Task: estimate the ML-HSE06 with spin–orbit coupling result for an In0.25Al0.75As/InAs0.375P0.625 heterostructure grown on InP(001) (remark: this method failed a lab check).
Answer: VBO (In0.25Al0.75As relative to InAs0.375P0.625) -0.11 eV

Q: What does ML-HSE06 with spin–orbit coupling give for an In0.1875Ga0.8125As/Si heterostructure grown on GaP(110) (remark: this method failed a lab check)?
A: The VBO (In0.1875Ga0.8125As relative to Si) is 0.61 eV.

Q: What does ML-HSE06 with spin–orbit coupling give for GaAs0.4375P0.5625/GaAs0.8125P0.1875 on AlAs0.625P0.375(001) (remark: this method failed a lab check)?
A: The VBO (GaAs0.4375P0.5625 relative to GaAs0.8125P0.1875) is -0.16 eV.

Q: What does ML-HSE06 with spin–orbit coupling give for AlP0.6875Sb0.3125/In0.25Ga0.75P on GaAs(110) (remark: this method failed a lab check)?
A: The VBO (AlP0.6875Sb0.3125 relative to In0.25Ga0.75P) is 0.22 eV.

Q: What does ML-HSE06 with spin–orbit coupling give for a Zn0.1875Cd0.8125Se/In0.375Al0.625As heterostructure grown on InP(001) (remark: this method failed a lab check)?
A: The VBO (Zn0.1875Cd0.8125Se relative to In0.375Al0.625As) is -0.53 eV.

Task: estimate the ML-HSE06 with spin–orbit coupling result for a Hg0.1875Zn0.625Cd0.1875S0.4375Se0.5625/GaAs0.8125Sb0.1875 heterostructure grown on Si0.8125Ge0.1875(110) (remark: this method failed a lab check).
Answer: VBO (Hg0.1875Zn0.625Cd0.1875S0.4375Se0.5625 relative to GaAs0.8125Sb0.1875) -1.20 eV

Q: What does ML-HSE06 with spin–orbit coupling give for a GaAs0.5625P0.4375/AlAs0.8125P0.1875 heterostructure grown on GaAs(001) (remark: this method failed a lab check)?
A: The VBO (GaAs0.5625P0.4375 relative to AlAs0.8125P0.1875) is 0.53 eV.

Task: estimate the ML-HSE06 with spin–orbit coupling result for an In0.4375Ga0.5625As/AlAs0.1875Sb0.8125 heterostructure grown on InAs(001) (remark: this method failed a lab check).
Answer: VBO (In0.4375Ga0.5625As relative to AlAs0.1875Sb0.8125) 0.09 eV

Q: What does ML-HSE06 with spin–orbit coupling give for a Hg0.25Cd0.75Se/Zn0.0625Cd0.9375S heterostructure grown on Zn0.0625Cd0.9375S(001) (remark: this method failed a lab check)?
A: The VBO (Hg0.25Cd0.75Se relative to Zn0.0625Cd0.9375S) is 0.83 eV.

Q: What does ML-HSE06 with spin–orbit coupling give for InSb/Cd0.625Mg0.375Te on InSb(001) (remark: this method failed a lab check)?
A: The VBO (InSb relative to Cd0.625Mg0.375Te) is 0.91 eV.

Task: estimate the ML-HSE06 with spin–orbit coupling result for a GaAs0.5625Sb0.4375/Al0.75Ga0.25As heterostructure grown on GaAs(001) (remark: this method failed a lab check).
Answer: VBO (GaAs0.5625Sb0.4375 relative to Al0.75Ga0.25As) 1.05 eV

Task: estimate the ML-HSE06 with spin–orbit coupling result for a Zn0.375Cd0.625Se/GaAs0.0625Sb0.9375 heterostructure grown on InP(001) (remark: this method failed a lab check).
Answer: VBO (Zn0.375Cd0.625Se relative to GaAs0.0625Sb0.9375) -1.61 eV

Task: estimate the ML-HSE06 with spin–orbit coupling result for an AlSb/InAs0.9375P0.0625 heterostructure grown on InP(001) (remark: this method failed a lab check).
Answer: VBO (AlSb relative to InAs0.9375P0.0625) 0.35 eV

Task: estimate the ML-HSE06 with spin–orbit coupling result for Si0.28125Ge0.71875/Si0.75Ge0.25 on Si0.78125Ge0.21875(001) (remark: this method failed a lab check).
Answer: VBO (Si0.28125Ge0.71875 relative to Si0.75Ge0.25) 0.49 eV

Q: What does ML-HSE06 with spin–orbit coupling give for an In0.125Ga0.875As0.25Sb0.75/Hg0.3125Cd0.6875S0.3125Se0.6875 heterostructure grown on InAs(001) (remark: this method failed a lab check)?
A: The VBO (In0.125Ga0.875As0.25Sb0.75 relative to Hg0.3125Cd0.6875S0.3125Se0.6875) is 1.14 eV.

Q: What does ML-HSE06 with spin–orbit coupling give for a Hg0.1875Cd0.8125S/In0.5Ga0.5P0.625Sb0.375 heterostructure grown on InP(001) (remark: this method failed a lab check)?
A: The VBO (Hg0.1875Cd0.8125S relative to In0.5Ga0.5P0.625Sb0.375) is -1.37 eV.